Surrogate-model predictions

ZrO2 in P42/nmc, Na migration by the interstitial mechanism, tetragonal, charge +1 | estimated HSE06 | rate-limiting migration barrier: 1.91 eV
SnO2 in P42/mnm, Fe migration by the interstitial mechanism, rutile, charge +2 | ML-predicted r2SCAN | migration barrier: 0.55 eV
garnet Y3Al5O12, interstitial Br atom, q = +1 | estimated HSE06 | migration enthalpy: 0.77 eV
MgO in Fm-3m, interstitial Sc diffusion, rock-salt, charge +1 | ML-predicted r2SCAN | diffusion barrier: 1.09 eV
Si, interstitial Al atoms with charge -1, diamond-cubic | ML-r2SCAN | migration enthalpy: 0.86 eV